About these data: all values are estimated by a machine-learned model of the named method and are neither calculated nor measured. Some random noise has been added.

When the defect in silicon-I made by adding the S_i defect to a cluster of one Se substituted next to a vacancy is treated with ML-estimated hybrid DFT (HSE06), the capture energy (drop in energy on adding one neutral interstitial to the neutral cluster) is 5.2 eV.
Property: binding energy (positive if they attract) (between neutral defects); system: the complex formed by Cl incorporated on the F sublattice and interstitial Au in cubic CaF2; ML-estimated hybrid DFT (HSE06) value: 0.0 eV.
Entry for ScB2 on SiGe(001) with interstitial Zn at the interface (remark: an idealized interface): ML-estimated DFT (r2SCAN) segregation energy (final minus initial energy as the dopant leaves the semiconductor interior for the best interface site) = -2.4 eV.
Note that the ML-estimated hybrid DFT (HSE06) binding energy (positive if they attract) (between neutral defects) for the complex formed by a sulfur interstitial defect and a substitutional fluorine impurity at the carbon site (S_i–F_C) in 3C-silicon carbide is 6.5 eV.
Here the relaxed work of separation (impurity left on the energetically preferred surface) for the Sn(100)/PtSi(111) (MnP structure) interface with a sheet density of 9.8e14 F atoms per cm² (remark: not checked against measurements) is given by ML-estimated DFT (r2SCAN) as 0.13 J m-2.
Going by ML-estimated r²SCAN+rVV10, the relaxed work of adhesion for the interface between Pd(001) and HfO2(210) (polar orthorhombic hafnia structure) containing S at 13.1 atoms per nm² (remark: this method failed a lab check: a work of adhesion's change between two substrates) should be 0.7 J m-2.
Checked the ML-estimated hybrid DFT (HSE06) binding energy (positive if they attract) (between neutral defects) for the chlorine–strontium complex (Cl_P–Sr_Ga) in GaP and got 3.1 eV.
Turning to a P(O)-Mo(i) pair in bromellite (beryllium monoxide), the ML-estimated hybrid DFT (HSE06) binding energy (positive if they attract) (between neutral defects) amounts to 6.9 eV.
As for the Hf5Ge3 (Mn5Si3 type)/SiGe(001) heterointerface hosting substitutional Sb on the Si site (remark: an idealized interface), the segregation energy (negative when the best interface site is more stable than a site inside the semiconductor) with ML-estimated DFT (r2SCAN) comes out at -1.12 eV.
Result for a vacancy whose nearest neighbours include one N and one Sb in diamond-cubic germanium (Fd-3m, #227), ML-estimated hybrid DFT (HSE06) level, overall cluster binding energy (all species neutral, positive when more stable than the fully separated parts): 3.68 eV.
Question: For Sb on the Si sublattice at the buried interface of Gd-covered Si(001) (remark: an idealized interface), what is the segregation energy (negative when the best interface site is more stable than a site inside the semiconductor) in ML-estimated DFT (r2SCAN)? Answer: about -1.1 eV.
Next is a Cu–H defect pair (Cu(i)–H(i)) in silicon, where ML-estimated hybrid DFT (HSE06) puts the association energy (neutral pair from neutral constituents, positive if bound) at 1.16 eV.
Question: For an extra Cr atom between lattice sites sitting between the V3Pt film and the Si(111) surface (remark: an idealized interface), what is the interface segregation energy (lowest-energy interface site minus semiconductor bulk site) in ML-estimated DFT (r2SCAN)? Answer: -1.6 eV.
The ML-estimated hybrid DFT (HSE06) association energy (energy cost of separating the pair) for neutral defects for an iron–nitrogen defect pair (Fe_{Si}–N_{i}) in zinc-blende Si0.5Ge0.5 (ordered alloy structure) is about 2.0 eV.
When a defect pair of N at an interstitial site and Au at an interstitial site (N_i–Au_i) in cassiterite (SnO2) is treated with ML-estimated hybrid DFT (HSE06), the binding energy (positive if they attract) (between neutral defects) is about 1.7 eV.
For the Ni interstitial attached to a vacancy with four In on neighbouring lattice sites in Si (remark: all defects neutral), the stepwise interstitial binding energy expected from ML-estimated hybrid DFT (HSE06) is 1.54 eV.
With the ML-estimated DFT (r2SCAN) functional, the segregation energy per atom (most stable interface position minus a position inside the semiconductor) for an interface between Sn and Ge(001) containing In occupying one Ge site (remark: an idealized interface) works out to -0.38 eV.
